Surrogate-model predictions

Formula  Theory  Remark  Work of separation [J/m²]
tetragonal W5Si3(110)/hcp Lu(0001)  ML-r²SCAN+rVV10  -  3.84
Pnma ThS2(100) on F-43m AlSb(100)  ML-r²SCAN+rVV10  -  0.94
cubic TaC(100)/tetragonal SrNb4O6(001)  ML-r²SCAN+rVV10  -  1.25
cubic MgAu(100)/orthorhombic Ti6Ge5(110)  ML-r²SCAN+rVV10  -  2.59
cubic CdS(100)/orthorhombic Sr2Sn(001)  ML-r²SCAN+rVV10  -  1.25
rhombohedral Ni3C(01-12)/CaCu5-type ThIr5(11-21)  ML-r²SCAN+rVV10  -  4.46
α-MoB(001)/trigonal IrGe4(10-10)  ML-r²SCAN+rVV10  -  2.62
fcc Ag(100)/orthorhombic Ag2BaSnSe4(001)  ML-r²SCAN+rVV10  this method failed a lab check: work of separation  0.79
hcp Os(10-11)/cubic Ba2MgWO6(111)  ML-r²SCAN+rVV10  this method failed a lab check: work of separation  1.64
hexagonal Pd2Si(10-10)/orthorhombic CaSO4(100)  ML-r²SCAN+rVV10  this method failed a lab check: work of separation  0.53
Pm-3m KMgH3(110) on Fm-3m CeO2(110)  ML-r²SCAN+rVV10  -  1
I4/mcm Nb5Si3(100) on P6/mmm YB2(10-11)  ML-r²SCAN+rVV10  -  3.13
β′-TaRu(110)/D03 LaMg3(111)  ML-r²SCAN+rVV10  -  2.72
trigonal Ta2C(01-11)/cubic Ir(100)  ML-r²SCAN+rVV10  -  5.41
Fm-3m InTe(110) on I41md NbAs(001)  ML-r²SCAN+rVV10  -  2.48
body-centered tetragonal In(101)/tetragonal AgAlSe2(101)  ML-r²SCAN+rVV10  this method failed a lab check: work of separation  0.8